Estimated by a model fitted to DFT

Fd-3m Bi2Ir2O7(100) on Fm-3m K2Se(110) was studied in ML-estimated r²SCAN+rVV10 (remark: this method failed a lab check: work of separation), where its work of separation equals 1.08 J/m².

cubic LaPt₂(100) deposited on cubic Ge(110) was studied in ML-estimated r²SCAN+rVV10 (remark: this method failed a lab check: work of separation), where its work of separation equals 2.3 J/m².

Within ML-estimated r²SCAN+rVV10, hexagonal Ru(101̄1) deposited on rhombohedral LiNbO₃(112̄0) (remark: this method failed a lab check: work of separation) is found to have a work of separation of 1.79 J/m².

Within ML-estimated r²SCAN+rVV10, Fe(110) bonded to Mo₂N(001) (anti-anatase structure) (remark: this method has passed no lab check, and failed one on pairs that react) is found to have a work of separation of 3.96 J/m².